Sn6AuCa2 [P-3m1] by ML-r²SCAN => −ε1/ε2 at 633 nm 0.47